Estimates from a network trained on simulations for possibly hypothetical materials (not first-principles results)

With ML-r²SCAN+U, we obtain for PdMnSr₄O₈ [Cmmm] a modulus of rigidity of 69 GPa.
Calculations on Rh₂SeSCl₂ [Cm] with ML-r²SCAN+rVV10 yield a modulus of rigidity of 23.4 GPa.